This document contains no calculations or measurements, only machine-learned estimates of what each named method would give. Some random noise has been added.

The ML-estimated r2SCAN+rVV10 value of the work of adhesion (energy per area to part the interface into relaxed surfaces, leaving the impurity where the energy is lower) for the Re(0001)/CrB-structured VB(111) boundary decorated with 3.8e14 atoms/cm² of titanium (remark: this method has passed no lab check, and failed one on pairs that react) is 4.5 J/m2.
The short answer is that the ML-estimated r2SCAN relaxed interfacial work of separation for Pb(111) deposited over 4.8 atoms of hydrogen per square nanometre on CrB-structured NbB(010) (remark: not checked against measurements) is about 1.45 J/m2.
The ML-estimated r2SCAN data give the relaxed separation work (lower of the values for leaving the impurity on the film or on the substrate) for La(001) in contact with wurtzite-structured GaN(11-20) across an interface containing carbon at 1/4 monolayer coverage (remark: not checked against measurements) as 2.4 J/m2.
ML-estimated r2SCAN puts the relaxed film-substrate work of separation for In(101)/ζ-Fe2N-structured Mo2C(111) with 12.2 atoms of sulfur per square nanometre between film and substrate (remark: not checked against measurements) at 1.3 J/m2.
For the relaxed adhesion energy (work per area to split the interface, minimized over which surface keeps the impurity) for the Nb(110)/HfO2(210) (polar orthorhombic hafnia type) stack with 3.5 atoms of chromium per square nanometre between the layers (remark: not checked against measurements), the ML-estimated r2SCAN value is 1.7 J/m2.
Modelling a film of Ag(111) on ζ-Fe2N-structured W2C(111) with carbon at a dose of 6.1e14 cm^-2 at the interface (remark: this method has passed no lab check, and failed one on pairs that react) with ML-estimated r2SCAN+rVV10, one finds that the relaxed film-substrate work of separation is 1.63 J/m2.
We report the ML-estimated r2SCAN relaxed film-substrate work of separation for the Sb(0001)/TaN-terminated ε-Fe2N-structured Ta2N(-12-11) boundary decorated with 6.9 atoms of fluorine per square nanometre (remark: not checked against measurements) as 0.3 J/m2.
The table lists the ML-estimated r2SCAN+rVV10 work of separation (relaxed, with the impurity staying on whichever surface gives the lower energy) for the NiAl(110)/molybdenum disilicide-structured WSi2(001) interface after the addition of zirconium at 1/4 monolayer coverage (remark: this method has passed no lab check, and failed one on pairs that react) as 3.0 J/m2.
In this work, the interfacial work of separation (both surfaces relaxed, impurity retained by the one that binds it more strongly) for the Ru(0001)/O-terminated delafossite-structured PdCoO2(0001) junction incorporating boron at a dose of 4.2e14 cm^-2 (remark: this method has passed no lab check, and failed one on pairs that react) at the ML-estimated r2SCAN+rVV10 level is about 3.76 J/m2.
For the interface between TiN(001) and ζ-Fe2N-structured V2C(110) containing 3.7 oxygen atoms per square nanometre (remark: not checked against measurements), the separation energy per unit area (after relaxation, impurity kept on the side that minimizes the energy) at the ML-estimated r2SCAN level of theory is 1.5 J/m2.
Result for TiN(001) on Zr-terminated orthorhombic perovskite-structured SrZrO3(010) with 13.4 sulfur atoms per square nanometre between them (remark: not checked against measurements), ML-estimated r2SCAN level, relaxed work of adhesion: 0.0 J/m2.
Turning to the Os(0001)/wurtzite-structured BeO(11-20) junction incorporating a sheet density of 1.2e15 chlorine atoms per cm² (remark: not checked against measurements), the ML-estimated r2SCAN separation energy per unit area (after relaxation, impurity kept on the side that minimizes the energy) amounts to 0.0 J/m2.
Method: ML-estimated r2SCAN+rVV10; property: relaxed work of separation (cost per unit area of detaching the film, with the impurity on the more favourable face); structure: W(110) bonded to TaN(10-10) (tungsten carbide type) with boron at 1/4 monolayer coverage in between (remark: this method has passed no lab check, and failed one on pairs that react); value: 3.2 J/m2.
The ML-estimated r2SCAN result for the interfacial work of separation (both surfaces relaxed, impurity retained by the one that binds it more strongly) of TaN-terminated ε-Fe2N-structured Ta2N(-12-11) coated with Cu(001), with nitrogen at a coverage of 0.19 ML at the boundary (remark: not checked against measurements) is 2.1 J/m2.
Estimated relaxed film-substrate work of separation for an interface holding boron at 10.5 atoms per nm² between RuAl(110) and B-terminated aluminium diboride-structured ZrB2(0001) (remark: not checked against measurements) (ML-estimated r2SCAN): 3.5 J/m2.
In the ML-estimated r2SCAN description of the interface between Sb(0001) and Nb-terminated aluminium diboride-structured NbB2(0001) containing 4.6 fluorine atoms per square nanometre (remark: not checked against measurements), the work of separation after relaxation is 0.77 J/m2.
Estimated impurity-modified work of separation for Al(001) in contact with rhenium diboride-structured ReB2(10-10) across an interface containing 0.62 ML of carbon (remark: this method has passed no lab check, and failed one on pairs that react) (ML-estimated r2SCAN+rVV10): about 3.2 J/m2.
